formula	functional	remark	result
a-Ta0.48W0.36Nb0.16Ox	ML-r2SCAN with HSE06's shift	a learned potential made the glass; this method failed a lab check	estimated Tauc gap 4.1 eV
film of PtAl(110) on calcium zirconate (100)	ML-r2SCAN+rVV10 with HSE06 band edges	this method failed a lab check	electron barrier 1.6 eV
a-Ge–Te–Se (32 at.% Ge, 43 at.% Te and 25 at.% Se)	ML-r2SCAN+rVV10	a learned potential made the glass	density 5.0 g/cm³
iridium(100) contact to single-layer zirconium nitride chloride	ML-r2SCAN+rVV10	-	unrelaxed work of separation 0.4 J/m²